crystal & symmetry & case & theory & remark & result \\
\hline
AgYOTe & P4/nmm, No. 129 & - & ML-r2SCAN & - & hole effective mass 0.50 m_0 \\
melt-quenched amorphous Si31.8Ti4.1Al1.1O42.2N20.8 & - & - & ML-r2SCAN & a learned potential made the glass & formation energy E_f -2.23 eV/atom \\
PdRhAs & P63/mmc & (10-10) surface & ML-r2SCAN & - & work function 4.89 eV \\
GeNbTe6 & P-1 & - & ML-r²SCAN+rVV10 & - & ħω_p 2.11 eV \\
NiGa/4H-SiC (000-1) metal-semiconductor junction & - & - & ML-r2SCAN & - & γ_int 1.62 J/m^2 \\
RhZr3 & Cmcm, No. 63 & (010) slab & ML-r2SCAN & - & specific surface energy 1.62 J/m^2 \\
U3Sc2N5 & P63/mmc, No. 194 & - & ML-r2SCAN & - & ΔEf -1.75 eV/atom \\
interface between largely disordered NiY and amorphous ZrO2, interfacial oxygen 2 nm⁻² & - & - & ML-r2SCAN & a learned potential made the glass & work per unit area to separate the interface without relaxation 4.47 J/m^2 \\
Ga2MgGeN4 & I-42m, No. 121 & (110) slab & ML-r2SCAN & - & specific surface energy 2.01 J/m^2 \\
PtCuBa & P63/mmc, No. 194 & (10-10) slab & ML-r²SCAN+rVV10 & - & specific surface energy 1.09 J/m^2 \\
AlAs/In0.6875Ga0.3125As0.25P0.75 heterojunction on GaAs(001) & - & - & ML-HSE06 + spin-orbit coupling & this method failed a lab check & hole barrier from AlAs into In0.6875Ga0.3125As0.25P0.75 -0.34 eV \\
BiOCl monolayer supported on Ga (010) & - & - & ML-r²SCAN+rVV10 & - & energy per unit area to separate the interface into unrelaxed slabs 0.21 J/m^2 \\
W (110) coating on CaMoO4 (112) & - & - & ML-r²SCAN+rVV10 with HSE06 band edges & - & Schottky barrier to the conduction band 0.65 eV \\
Mg & Fm-3m & dilute Sn solute & ML-r2SCAN & - & heat of solution ΔH_sol from the pure element -0.36 eV \\
melt-quenched amorphous (Ti0.75Zr0.25)O2 & - & - & ML-r2SCAN & a learned potential made the glass & ε(0) 29.6 \\
AlAs0.3125P0.5Sb0.1875/In0.5Al0.375Ga0.125P on In0.875Al0.125P(001) & - & - & ML-HSE06 + spin-orbit coupling & this method failed a lab check & electron barrier from AlAs0.3125P0.5Sb0.1875 into In0.5Al0.375Ga0.125P 0.23 eV \\
melt-quenched amorphous Se-Ta-As (27 at.% Ta and 4 at.% As, balance Se) & - & - & ML-HSE06 & a learned potential made the glass & estimated band gap excluding tail states 2.17 eV \\
Sb (0001) coating on ThO2 (111) & - & - & ML-r²SCAN+rVV10 with HSE06 band edges & - & Schottky barrier to the conduction band 3.39 eV \\
KTlInGaS4 & P63mc & Ga vacancy & ML-r²SCAN+rVV10 with HSE06 band edges & further charges may be stable & (-1/0) level relative to the valence band maximum 0.64 eV \\
Ra3Pd2Pb4Br3F15 & P4/nmm & - & ML-r2SCAN & - & incompressibility 49.0 GPa \\
Ba4As2Te & Fd-3m, No. 227 & - & ML-HSEsol & without LO-TO splitting & highest optical phonon frequency at Γ 159 cm^-1 \\
Mn4CsCl9 & I41/a, No. 88 & - & ML-r²SCAN+U+rVV10 and HSE06 & - & optical permittivity ε_opt 3.05 \\
GaAs1−xSbx (x = 0.375)/AlAs1−xSbx (x = 0.75) heterojunction on In0.375Al0.625As(001) & - & - & ML-HSE06 + spin-orbit coupling & this method failed a lab check & hole barrier from GaAs0.625Sb0.375 into AlAs0.25Sb0.75 0.07 eV \\
a-Al-Sb-Sn (15 at.% Sb and 13 at.% Sn, balance Al) & - & - & ML-r²SCAN with HSE06's shift & a learned potential made the glass; this method failed a lab check & estimated Tauc gap energy ET 1.32 eV \\
KMn(HCO2)3 & P6322, No. 182 & - & ML-r²SCAN+U and HSE06 & - & static k value 5.25 \\
interface between crystalline W3Ru and amorphous Al2O3, interfacial oxygen 4.5 nm⁻² & - & - & ML-r2SCAN & a learned potential made the glass & work per unit area to separate the interface without relaxation 2.14 J/m^2 \\
ZrSi2/AlSb (001) metal-semiconductor junction & - & - & ML-r2SCAN & - & γ_int 0.56 J/m^2 \\
VNaRb2O4 & P21/m, No. 11 & - & ML-r²SCAN+rVV10 & - & ΔEf -2.40 eV/atom \\
melt-quenched amorphous Sb-As (46 at.% As, balance Sb) & - & - & ML-r²SCAN+D3 & a learned potential made the glass & formation energy E_f 0.00 eV/atom \\
CaThIr2Rh2 & I4/mmm & (001) surface & an ML model of the study of adsorption in HSE06 (starting from r²SCAN's structures) & - & HSE06 ΔE_ads(C) 2.24 eV \\
Ta9Hf12P3CN3 & P3m1, No. 156 & - & ML-r2SCAN & - & ΔEf -0.86 eV/atom \\
Ru2CdY2Gd4 & P6/mmm, No. 191 & - & ML-r2SCAN & - & estimated E_gap 0.00 eV \\